# A fitted model's guesses for possibly hypothetical materials

Formula & Symmetry & Case & Functional & Remark & Result \\
\hline
Be$_{2}$Ge$_{2}$As$_{3}$P & C2 & Ni$_{Ge}$, under the most favorable growth conditions for the defect & ML-r2SCAN with HSE06 band edges & further charges may be stable & E$_{form}$ (E$_{F}$ at midgap) 1.57 eV \\
Mg$_{2}$TeS & P$\bar{4}$m2 & S$_{Mg}$, under the most favorable growth conditions for the defect & ML-r2SCAN+rVV10 with HSE06 band edges & further charges may be stable & E$_{form}$ (E$_{F}$ at midgap) 2.86 eV \\
Sc$_{6}$In$_{6}$MoWO$_{24}$ & R$\bar{3}$ & Ca$_{In}$ & an ML model of the study of a defect (r2SCAN, against HSE06's band edges) & further charges may be stable & formation energy of the defect with the Fermi level at mid-gap, under growth conditions that favour it 1.09 eV \\
Ge3SiO8 & P3221 & I on O's site, in the growth that favours it most & ML-r2SCAN with HSE06 band edges & further charges may be stable & E$_{form}$ (E$_{F}$ at midgap) 1.70 eV \\
MgZnTe$_{2}$ & Pna2$_{1}$ & F$_{Te}$ & an ML model of the study of a defect (r2SCAN, against HSE06's band edges, with one trapped carrier's self-interaction removed) & further charges may be stable & formation energy of the defect with the Fermi level at mid-gap, under growth conditions that favour it 1.94 eV \\
S & P3121 & As on S's site, in the growth that favours it most & ML-r2SCAN+rVV10 with HSE06 band edges & further charges may be stable & E$_{form}$ (E$_{F}$ at midgap) 1.03 eV \\
polar orthorhombic ZrO$_{2}$ & - & K$_{i}$ & an ML model of the study of a defect (r2SCAN, against HSE06's band edges) & further charges may be stable & formation energy of the defect with the Fermi level at mid-gap, under growth conditions that favour it 6.04 eV \\
CdZn$_{4}$Se$_{5}$ & I$\bar{4}$m2 & Li$_{Zn}$, under the most favorable growth conditions for the defect & ML-r2SCAN with HSE06 band edges & further charges may be stable & E$_{form}$ (E$_{F}$ at midgap) 0.01 eV \\